Surrogate-model predictions

Task: estimate the ML-r2SCAN result for substitutional Cl on the O sublattice diffusing with a O vacancy in charge state +3 in ZrO2 in P42/nmc (tetragonal).
Answer: long-range migration barrier 2.02 eV

Q: What does surrogate r2SCAN give for mobile interstitial Cu in charge state +1 in WSe2 in P63/mmc (bulk 2H)?
A: The migration barrier is 0.51 eV.

Task: estimate the ML-HSE06 result for As in place of one Si atom paired with substitutional Cl on the Si sublattice in 4H-SiC in P63mc (remark: shallow levels aren't counted).
Answer: location of ε(+1/0) above the valence band edge 2.09 eV

Task: estimate the ML-HSE06 result for Si at a Ge site beside Br replacing a Ge atom in germanium.
Answer: reaction energy gain for Br_Ge(+1) + Si_Ge(0) → Br_Ge–Si_Ge(+1) 0.18 eV